At the ML-r2SCAN level, titanium trialuminide/aluminum antimonide (001) shows an interface energy of 1.23 J m-2.

At the ML-r2SCAN level, Ta5B6/InGaAs2 (110) shows an interface energy of 1.72 J m-2.